Machine-learning estimates, not calculations

ML-predicted HSE06 predicts that a complex of the Ti-on-Hf substitution and substitutional P on the Hf site at nearest-neighbour separation in monoclinic HfO2 has a charge-neutral pair binding energy of 1.01 eV.
ML-estimated HSE06 predicts that a complex of substitutional In on the Zn sublattice and a Si_Zn substitution in cubic ZnSe has a binding energy (positive if they attract) (In_Zn(+1) + Si_Zn(0) → In_Zn–Si_Zn(+1)) of 0.3 eV.